Estimated by a model fitted to DFT

{"formula": "C-type yttrium oxide", "case": "substitutional nitrogen impurity at the oxygen site complexed with a cobalt interstitial defect", "xc": "ML-HSE06", "remark": "shallow levels aren't counted", "transition level above valence band (+2/+1) [eV]": 2.07}
{"formula": "alpha-quartz silica", "case": "substitutional phosphorus impurity at the oxygen site complexed with the oxygen self-interstitial", "xc": "ML-HSE06", "binding energy (positive if they attract) (P_O(+1) + O_i(0) → P_O–O_i(+1)) [eV]": 4.83}